Machine-learning estimates, not calculations

estimated HSE06 gives a complex of Nb substituting for Hf and a single Li atom replacing Hf at nearest-neighbour separation in monoclinic HfO2 (P21/c) (remark: shallow levels aren't counted) a transition level above valence band (-3/-4) of 5.29 eV.
ML-HSE06 gives an extra H atom between lattice sites with one Mn atom in place of a host Al atom as its nearest neighbour in wurtzite AlN a complex binding energy, Mn_Al(+1) + H_i(+1) → Mn_Al–H_i(+2) of -0.3 eV.
surrogate HSE06 predicts that Ge on Si's site next to P on Si's site in α-quartz SiO2 has a E_B (neutral) of 0.66 eV.
ML-predicted r2SCAN predicts that the +6 state of interstitial Se in ZrO2 (P21/c) (monoclinic) has a migration energy of 2.6 eV.